Calculated results with some random noise added

Compound & Case & Functional & Remark & Result \\
\hline
tetragonal GeO$_{2}$ & Al-Al pair (Al$_{Ge}$–Al$_{Ge}$) & approximate HSE06 & - & (−/2−) charge transition level below the CBM 3.16 eV \\
cubic Y$_{2}$O$_{3}$ & Ge-Ge pair (Ge$_{Y}$–Ge$_{Y}$) & approximate HSE06 & - & (2+/0) charge transition level below the CBM 2.18 eV \\
monoclinic Ga$_{2}$O$_{3}$ & N-N pair (N$_{O}$–N$_{O}$) & approximate HSE06 & - & (3+/2+) charge transition level below the CBM 2.61 eV \\
ferroelectric orthorhombic HfO$_{2}$ & Mg-Si pair (Mg$_{Hf}$–Si$_{Hf}$) & approximate HSE06 & some electrons of Mg_Hf–Si_Hf(-4) may be the host's own; Mg_Hf–Si_Hf(-4) may not be converged & (3−/4−) charge transition level below the CBM 0.69 eV \\